As discussed, the ML-estimated average volume per atom of Co2HfIn is 15.46 Å³/atom.

As discussed, the ML-estimated average volume per atom of Bi3BrGdInO7 is 15.63 Å³/atom.

As discussed, the ML-estimated average volume per atom of EuIr2Sn2 is 21.4 Å³/atom.

As discussed, the ML-estimated average volume per atom of Ag3F12In2Li3 is 12.96 Å³/atom.

As discussed, the ML-estimated average volume per atom of NiH6C2S2O6 is 11.92 Å³/atom.

As discussed, the ML-estimated average volume per atom of CF2HfO3Sr is 13.82 Å³/atom.

As discussed, the ML-estimated average volume per atom of IrB0.5Si0.5 is 11.94 Å³/atom.

As discussed, the ML-estimated average volume per atom of Co2Ga3Ho3O12 is 11.22 Å³/atom.